Surrogate-model predictions

crystal; theory; remark; work of separation [J/m²]
AuSn (10-10)/ScPt3 (100) interface; estimated r2SCAN+rVV10; -; 2.6
I4mm Pb2ZrTiO6(110) [perovskite (100)] on Fd-3m C(100); estimated r2SCAN+rVV10; -; 2.4
Ta (100)/LaBO3 (101) interface; estimated r2SCAN+rVV10; this method failed a lab check: work of separation; 1.4
HoMg (100)/BeS (110) interface; estimated r2SCAN+rVV10; this method failed a lab check: work of separation; 1.4
Y3Ge5 (001)/SrS (100) interface; estimated r2SCAN+rVV10; this method failed a lab check: work of separation; 0.7
P63/mmc Ti2AlN(0001) on Fd-3m PrMg2(111); estimated r2SCAN+rVV10; -; 2.7
R-3 BiI3(0001) on P63/mmc GaSe(0001); estimated r2SCAN+rVV10; -; 0.2
Pm-3m HfRu(111) on Fm-3m CdF2(111); estimated r2SCAN+rVV10; this method failed a lab check: work of separation; 1.8